Estimates, from a fitted model

For each compound: ML-estimated energy of formation [eV per atom]; ML-estimated linear thermal expansion coefficient [10⁻⁶/K]
Mg5As3F | -1.19 14.9
TmP | -1.74 9.8
CoH2MoO5 | -1.52 14.5
Zr3MoC4 | -0.83 7.3
HgB2 | 0.22 10.0
CrSr2O5 | -2.67 14.5
CrMnNi | -0.12 13.7
Si2Pt3 (Cmc21, No. 36) | -0.65 11.4